Machine-learning estimates, not calculations

Cmcm Pd3Te2(010) on I41/amd ScVO4(100) was studied in ML-r2SCAN+rVV10 (remark: this method failed a lab check: work of separation), where its work of separation equals 0.6 J/m². the interface between Ni(001) and NbSi$_{2}$(11$\bar{2}$1) was studied in ML-r2SCAN+rVV10 (remark: this method has passed no lab check, and failed one on pairs that react), where its work of separation equals 4.6 J/m². a cubic TiTc(100)/hexagonal SrAgP(10$\bar{1}$4) stack was studied in ML-r2SCAN+rVV10 (remark: this method failed a lab check: work of separation), where its work of separation equals 2.6 J/m². P4/mmm TiAl(001) on Pm-3n Nb3Ge(100) was studied in ML-r2SCAN+rVV10, where its work of separation equals 4 J/m². a tetragonal BaO$_{2}$(001)/tetragonal ZnGeP$_{2}$(100) stack was studied in ML-r2SCAN+rVV10, where its work of separation equals 1.9 J/m². Within ML-r2SCAN+rVV10, a cubic Co$_{2}$FeAl(111)/monoclinic V$_{2}$O$_{5}$(001) stack (remark: this method failed a lab check: work of separation) is found to have a work of separation of 2.3 J/m². Within ML-r2SCAN+rVV10, Ag(111) on Si-ended Ti3SiC2(0001) (312 MAX structure) (remark: this method has passed no lab check, and failed one on pairs that react) is found to have a work of separation of 2.2 J/m². Al3Sc(111) on Ti-ended Ti3AlC2(0001) (312 MAX structure) was studied in ML-r2SCAN+rVV10 (remark: this method has passed no lab check, and failed one on pairs that react), where its work of separation equals 3.6 J/m². a cubic SiC$_{2}$N$_{4}$(100)/tetragonal SrHBr(001) stack was studied in ML-r2SCAN+rVV10, where its work of separation equals 0.5 J/m². Within ML-r2SCAN+rVV10, an orthorhombic GeSe(100)/rhombohedral MnTiO$_{3}$(0001) stack is found to have a work of separation of 0.7 J/m². Within ML-r2SCAN+rVV10, the interface between Ga(010) and AlF$_{3}$(11$\bar{2}$0) (remark: this method failed a lab check: a work of adhesion's change between two substrates) is found to have a work of separation of 0.3 J/m². Within ML-r2SCAN+rVV10, Fm-3m Au(100) on P4/nmm LiOH(001) (remark: this method failed a lab check: work of separation) is found to have a work of separation of 0.4 J/m².